* ScIO$_{7}$Se (P3): ML-HSE electronic contribution to the dielectric constant 3.25
* Ti$_{3}$La$_{2}$Li$_{2}$O$_{10}$ (I4/mmm): ML-HSE electronic contribution to the dielectric constant 4.63
* VLi$_{3}$O$_{4}$ (P$\bar{1}$): ML-r²SCAN r2SCAN electronic dielectric constant 3.15
* LaGeF$_{7}$ (R3m): ML-HSE electronic contribution to the dielectric constant 2.03
* Pt$_{2}$Eu$_{2}$O$_{7}$ pyrochlore: ML-r²SCANh electronic contribution to the dielectric constant 6.45
* Mo$_{2}$FeCaO$_{8}$ (R3m): ML-HSE electronic contribution to the dielectric constant 3.57
* Re$_{2}$La$_{2}$SrSe$_{2}$O$_{9}$ (P2$_{1}$/c): ML-r²SCAN and r²SCAN+rVV10 electronic contribution to the dielectric constant 5.50
* GeMnS2 (C2): ML-HSE06, on the structure from r²SCAN+rVV10 ion-clamped dielectric constant from the HSE06 hybrid functional 7.29
* BeGeAs$_{2}$ (Pna2$_{1}$): ML-r²SCAN electronic contribution to the dielectric constant 11.3
* Ag$_{4}$CrSb$_{3}$S$_{8}$ (P4$_{2}$22): ML-HSEsol electronic contribution to the dielectric constant 10.4
* HfAgAsPb$_{3}$O$_{10}$ (P2$_{1}$/m): ML-HSE electronic contribution to the dielectric constant 5.27
* Sc2MoO6 (Pbca): ML-HSE electronic contribution to the dielectric constant 4.93